Machine-learning estimates, not calculations

PbZrO₃(100)/AgCuS(010) interface; ML-estimated r²SCAN+rVV10; work of separation 0.5 J/m²
Pt₃Si(10-1)/Sr₂ZnN₂(001) interface; ML-estimated r²SCAN+rVV10 (remark: this method failed a lab check: work of separation); work of separation 2.07 J/m²
P-3m1 Sb2Te(0001) on Fd-3m Co3O4(111); ML-estimated r²SCAN+rVV10 (remark: this method failed a lab check: work of separation); work of separation 1.05 J/m²
CuAl₂(211)/TaN(10-11) (P-6m2) interface; ML-estimated r²SCAN+rVV10; work of separation 3.59 J/m²
Al(110)/NbIr(110) interface; ML-estimated r²SCAN+rVV10; work of separation 3.92 J/m²
Ir(100)/Ir₃Si(110) interface; ML-estimated r²SCAN+rVV10; work of separation 6.53 J/m²
SrIn₂O₄(001)/HoN(100) interface; ML-estimated r²SCAN+rVV10; work of separation 1.59 J/m²
AlInAs₂(100) [zincblende (110)]/IrAs₃(110) interface; ML-estimated r²SCAN+rVV10; work of separation 1.75 J/m²